Predictions of a model fitted to DFT for materials that may not exist:

We ran ML-DFT (r2SCAN) on RbLiHfF6 (space group P-31c) and found that its formation energy from the elements is -3.70 eV atom⁻¹.
We ran ML-DFT (r2SCAN) on Cr7Se8 (space group Fm-3m) and found that its formation energy from the elements is -0.72 eV atom⁻¹.
We ran ML-r²SCAN+rVV10 on Sn6GeTe2H12S8 (space group Pm) and found that its formation energy from the elements is -0.25 eV atom⁻¹.
We ran ML-hybrid DFT (HSE06) on LaAlSb2 (space group Pbca) and found that its formation energy from the elements is -0.81 eV atom⁻¹.